# ML estimates for possibly hypothetical materials (not first-principles results)

Ru2Bi3 intermetallic in No. 167 by ML-r²SCAN+rVV10 → estimated electronic band gap 0.00 eV
potassium gold iodide K3Au3I8 in No. 15, point defect V_I^{0}, I-rich by ML-r²SCAN+rVV10 → formation enthalpy 0.97 eV
bismuth zinc oxide Bi2ZnO4 in No. 135 by ML-r²SCAN+rVV10 → electron effective mass m* 0.94 m0
Sc8RuGa2 intermetallic in No. 148 by ML-r2SCAN → bulk modulus B 74 GPa
a-Lu0.6Ga0.4O1.5/monolayer MoS2 stack by ML-r²SCAN with hybrid band edges (remark: a learned potential made the glass; this method failed a lab check) → conduction-edge offset (Lu0.6Ga0.4O1.5 relative to MoS2) 2.22 eV
In0.125Ga0.875As/Hg0.0625Mg0.9375S0.625Se0.375 heterojunction on GaAs(001) by ML-HSE06 + spin-orbit coupling (remark: this method failed a lab check) → CBO (Hg0.0625Mg0.9375S0.625Se0.375 relative to In0.125Ga0.875As) 0.34 eV
La6Ge2Te3Si in No. 12, (001) face by ML-r²SCAN+rVV10 → work function 4.02 eV
lithium magnesium niobium oxide LiMgNbO4 in No. 82, point defect V_O^{0}, O-rich by ML-r²SCAN+U → formation enthalpy 6.09 eV
a-Ge0.6Ti0.4O2/GaN stack by ML-r²SCAN with hybrid band edges (remark: a learned potential made the glass; this method failed a lab check) → conduction-edge offset (Ge0.6Ti0.4O2 relative to GaN) 1.31 eV
Mg2HgO3 in P3m1, Cl on O's site by ML-HSE06 (remark: further charges may be stable) → donor level (1+/0) above Ev 1.93 eV
Y3Ni3Te5Ru3Au3 in No. 216 by ML-r2SCAN → bulk modulus B 111 GPa
Tl (0001)–lithiophosphate-structured Li3PO4 (010) interface by ML-r²SCAN+rVV10 with HSE06 band edges → ΦBn 4.08 eV
lithium thallium plutonium selenide LiTl3Pu2Se6 in No. 12, (001) face by ML-r²SCAN+rVV10 → E_surf 0.32 J m⁻²
a-HfSiO4–Ti3Zr interface by ML-r2SCAN (remark: a learned potential made the glass) → ideal work of separation with unrelaxed surfaces 3.21 J m⁻²
Mg3V2In6Te4IrRh4 in No. 2 by ML-r²SCAN+rVV10 → estimated electronic band gap 0.00 eV
monolayer SnSe contacted by Cd (0001) by ML-r²SCAN+rVV10 → work of separation without relaxation 0.56 J m⁻²